According to ML-r2SCAN with HSE06 band edges, PdTe on SiGe(110) (remark: this method failed a lab check) has a φ<sub>Bn</sub> of 0.80 eV. At the ML-r2SCAN+U level, monoclinic Ca<sub>2</sub>BiFeO<sub>6</sub> [No. 12] (remark: without LO-TO splitting) shows an ω<sub>max</sub>(Γ) of 660 1/cm. At the ML-r2SCAN+rVV10 level, Ru4F4N4Cl2 [P21/c] shows a hole effective mass m<sub>h</sub>* of 3.02 m0. According to an ML model of a dielectric-dependent hybrid with spin–orbit coupling, La0.5Y0.5Al0.75In0.25O3/BiScO3 on CaZr0.75Ti0.25O3(001) (remark: this method failed a lab check) has a VBO (La<sub>0.5</sub>Y<sub>0.5</sub>Al<sub>0.75</sub>In<sub>0.25</sub>O<sub>3</sub> − BiScO<sub>3</sub>) of -1.17 eV.